Machine-learning estimates, not calculations

Task: estimate the ML-estimated r2SCAN result for Ar_i(0) in HfZrO4 (ordered ferroelectric).
Answer: rate-limiting migration barrier 1.5 eV